Machine-learning estimates, not calculations

[ML-estimated r²SCAN+rVV10] copper(001) on rutile-type zinc fluoride (100) (remark: this method has passed no lab check, and failed one on pairs that react): work of separation = 0.6 J/m²